Neural-network predictions for real and hypothetical materials (not first-principles results)

## non-crystalline 68.1Ta2O5·31.9TiO2
ML-r²SCAN results
remark: a learned potential made the glass
εs: 21

## SnMo2O5 (space group No. 47), (010) slab
ML-r2SCAN+rVV10 results
surface formation energy: 0.5 J/m^2

## Hg3CoO4 (space group No. 139)
ML-HSE06 results
E_f: -0.4 eV per atom

## GaAs0.0625P0.375Sb0.5625–Zn0.25Cd0.75S0.4375Te0.5625 heterointerface, coherently strained to (110)-oriented GaAs
ML-HSE06 + spin-orbit coupling results
remark: this method failed a lab check
conduction band offset Ec(Zn0.25Cd0.75S0.4375Te0.5625) − Ec(GaAs0.0625P0.375Sb0.5625): -0.4 eV

## I41/amd Sn(110) on R3m Sb2TeSe2(0001)
ML-r2SCAN+rVV10 with HSE06 band edges results
remark: this method failed a lab check
ΦBn: -0.1 eV

## amorphous Ge2Te84Si9Se5
ML-r2SCAN+rVV10 results
remark: a learned potential made the glass
dens.: 5.3 g/cm³

## YBi(PO4)2 (space group No. 119), neutral O vacancy defect, O-rich growth conditions
ML-r²SCAN results
defect formation enthalpy ΔHf: 4.9 eV

## AlxGa1−xAs (x = 0.375)–AlAs1−xPx (x = 0.375) heterointerface, coherently strained to (001)-oriented InP0.6875Sb0.3125
ML-HSE06 + spin-orbit coupling results
remark: this method failed a lab check
conduction band offset Ec(AlAs0.625P0.375) − Ec(Al0.375Ga0.625As): 0.0 eV

## R3c BiFeO3(11-20) on Fm-3m CsF(110)
ML-r2SCAN+rVV10 with HSE06 band edges results
valence band offset Ev(BiFeO3) − Ev(CsF): 1.9 eV

## K2BaCeO4 (space group No. 10)
ML-HSE06 results
estimated energy gap: 3.9 eV

## monolayer MoSi2N4 on NbC(100)
ML-r2SCAN+rVV10 with HSE06 band edges results
remark: this method failed a lab check
ΦBn: 0.0 eV

## Er2Sc2Te2PS (space group I4mm)
ML-r2SCAN+rVV10 results
remark: 4f levels left out
estimated energy gap: 0.0 eV

## Sr3Y9Nb3Ga8Co12 (space group No. 221)
ML-r²SCAN results
estimated energy gap: 0.0 eV

## PdPS (space group P21/c), at 300 K
ML-r²SCAN results
lattice thermal conductivity without isotope scattering: 18 W m⁻¹ K⁻¹

## single-layer HfSe2/ZrSiS interface
ML-r2SCAN+rVV10 with HSE06 band edges results
remark: this method failed a lab check
ΦBn: 0.3 eV

## NaGdBr4 (space group P-1), (1-12) surface, from the bulk band edges
ML-HSE06 results
IP: 8.0 eV

## AgBS2 (space group No. 122), antisite B on the Ag sublattice, in the growth regime where the defect forms most readily
ML-r2SCAN with HSE06 band edges results
remark: further charges may be stable
defect formation energy at mid-gap: 3.0 eV

## ZnO(10-10) contacted by Sm
ML-r²SCAN results
interface energy: -6.8 J/m^2

## CsLi2Mn2InBr8 (space group No. 11)
ML-r2SCAN+rVV10 results
CBM effective mass: 2.4 m₀

## PbCo(BO3)2 (space group No. 14)
ML-r²SCAN results
E_f: -1.8 eV per atom

## non-crystalline 92.3ZnO·5.1GeO2·2.6Y2O3
ML-r2SCAN+rVV10 results
remark: a learned potential made the glass
E-modulus: 89 GPa

## Hf3Rh2In3 (space group No. 189), neutral In vacancy defect, In-rich growth conditions
ML-r²SCAN results
defect formation enthalpy ΔHf: 2.2 eV

## SnS2 (space group R-3m), (10-17) surface
ML-r2SCAN+rVV10 results
surface formation energy: 0.4 J/m^2

## GaNb3O9 (space group No. 26), (310) slab
ML-r²SCAN results
IP: 7.4 eV

## BaCu4GeO(PO4)4 (space group P4212)
ML-r²SCAN results
valence-band hole effective mass: 20 m₀

## ordered MgTa0.0625Nb1.9375O6 (space group No. 1), neutral O vacancy defect, O-rich growth conditions
ML-r²SCAN results
defect formation enthalpy ΔHf: 4.4 eV

## ordered Li2CuSb0.5P0.5 (space group No. 31)
ML-r²SCAN results
estimated energy gap: 0.6 eV

## single-layer PdS2/MoSi2(110) interface
ML-r2SCAN+rVV10 with HSE06 band edges results
remark: this method failed a lab check
ΦBn: 0.7 eV

## RaGeTeO6 (space group P-6c2)
ML-r²SCAN results
E_f: -1.9 eV per atom

## non-crystalline 30.5In2O3·25.8Al2O3·28.1ZnO·15.6SnO2
ML-r²SCAN results
remark: a learned potential made the glass
εs: 13

## Sr2Ca(HAsO4)2(H2AsO4)2 (space group No. 14), (011) slab, from the bulk band edges
ML-HSE06 results
IP: 8.2 eV

## Hf4Zn6Cd2Ga3Au4 (space group No. 139)
ML-r²SCAN results
bulk elastic modulus: 118 GPa